Crystal  Symmetry  System  Theory  IP [eV]
MgGe2Se5 (30-1) surface  C2  from the bulk band edges  ML-DFT-HSE06  6.4
CoP2O6  P-1  (011) surface, from the bulk band edges  ML-r²SCAN+U  8.7
RaMnF6  R-3m  (0001) surface, from the bulk band edges  ML-DFT-HSE06  10.0
ordered Ba0.5Sr0.5Se0.5S0.5 (11-2) surface  C2/m  from the bulk band edges  ML-r²SCAN+rVV10  4.6